ML-r2SCAN gives orthorhombic Al4Sb3Se (No. 65) a bulk modulus K of 55 GPa. ML-r2SCAN predicts that triclinic intermetallic MnFeGa2 (No. 2) has a bulk modulus K of 107 GPa. ML-r2SCAN gives hexagonal intermetallic Ti5Sn4 (No. 193) a bulk modulus K of 111 GPa. ML-r²SCAN+rVV10 predicts that monoclinic palladium fluoride (Pd5F7) (No. 12) has a bulk modulus K of 61 GPa. ML-r2SCAN gives monoclinic intermetallic Y2Rh2Cu (No. 15) a bulk modulus K of 110 GPa. ML-r2SCAN predicts that Cs2HAsO4·6H2O (Cc) has a bulk modulus K of 22.6 GPa. ML-r2SCAN gives orthorhombic intermetallic Yb2MnSn2 (No. 71) a bulk modulus K of 52 GPa. ML-r²SCAN+U gives monoclinic NiFeP4O12 (No. 15) a bulk modulus K of 70 GPa.